# Neural-network predictions (not first-principles results)

[ML-DFT (r2SCAN)] stack with a mixed oxide of cerium (75%) and tin (25%) between amorphous SiO2 and amorphous HfO2 (remark: a learned potential made the glass; this method failed a lab check; the HfO2 is largely crystalline): threshold voltage shift ΔV_th = -0.42 V